# A fitted model's guesses for materials that may not exist (not simulated directly)

Compound & Functional & Remark & Formation energy [eV atom⁻¹] \\
\hline
amorphous Ir63Si37 oxynitride with 12% N & ML-r²SCAN & a learned potential made the glass & -2.0 \\
Si22Ta9.5Al5.1O39.3N24.1 glass & ML-r²SCAN & a learned potential made the glass & -2.1 \\
Mg23Si18O59 glass & ML-r²SCAN & a learned potential made the glass & -2.9 \\
amorphous As44Si7Se22S27 & ML-r2SCAN+D3 & a learned potential made the glass & -0.1 \\
germanium-arsenic-tellurium-sulfur glass (26 at.% Ge, 40 at.% As, 8 at.% Te and 26 at.% S) & ML-r2SCAN+D3 & a learned potential made the glass & 0.0 \\
GeTe7S2 glass & ML-r2SCAN+D3 & a learned potential made the glass & 0.0 \\
silicon-arsenic-tellurium glass (13 at.% Si, 8 at.% As and 79 at.% Te) & ML-r2SCAN+D3 & a learned potential made the glass & 0.1 \\
melt-quenched amorphous (SiO2)0.842(Y2O3)0.093(SrO)0.066 & ML-r²SCAN & a learned potential made the glass & -3.1 \\
arsenic-tellurium-selenium glass (14 at.% As, 61 at.% Te and 25 at.% Se) & ML-r2SCAN+D3 & a learned potential made the glass & 0.1 \\
germanium-antimony-tellurium-selenium glass (35 at.% Ge, 8 at.% Sb, 48 at.% Te and 9 at.% Se) & ML-r2SCAN+D3 & a learned potential made the glass & 0.0 \\
Si23.1Y10.8Ta1O65 glass & ML-r²SCAN & a learned potential made the glass & -3.2 \\
germanium-arsenic-tellurium-selenium glass (22 at.% Ge, 31 at.% As, 14 at.% Te and 33 at.% Se) & ML-r2SCAN+D3 & a learned potential made the glass & 0.0 \\
amorphous Ge23As20S57 & ML-r2SCAN+D3 & a learned potential made the glass & -0.2 \\
amorphous Al50As28Gd22 oxide & ML-r²SCAN & a learned potential made the glass & -2.9 \\
Al15.7Y14.2Si8.4O61.7 glass & ML-r²SCAN & a learned potential made the glass & -3.4 \\
arsenic-sulfur glass (49 at.% As and 51 at.% S) & ML-r2SCAN+D3 & a learned potential made the glass & 0.0 \\
germanium-silicon-tellurium glass (12 at.% Ge, 14 at.% Si and 74 at.% Te) & ML-r2SCAN+D3 & a learned potential made the glass & 0.1 \\
Si21.3Sr11.4Y5.3O62 glass & ML-r²SCAN & a learned potential made the glass & -3.2 \\
gallium-germanium-silicon-selenium glass (15 at.% Ga, 40 at.% Ge, 15 at.% Si and 30 at.% Se) & ML-r2SCAN+D3 & a learned potential made the glass & -0.2 \\
melt-quenched amorphous (SiO2)0.547(MgO)0.335(La2O3)0.067(Al2O3)0.05 & ML-r²SCAN & a learned potential made the glass & -3.1 \\
amorphous Ge70Al20Y10 oxide & ML-r²SCAN & a learned potential made the glass & -2.4 \\
gallium-germanium-silicon-selenium-sulfur glass (8 at.% Ga, 37 at.% Ge, 11 at.% Si, 26 at.% Se and 18 at.% S) & ML-r2SCAN+D3 & a learned potential made the glass & -0.2 \\
amorphous Mg52Ge40Ta8 oxide & ML-r²SCAN & a learned potential made the glass & -2.6 \\
Si24.3Ta10.9O42.8N22 glass & ML-r²SCAN & a learned potential made the glass & -2.2 \\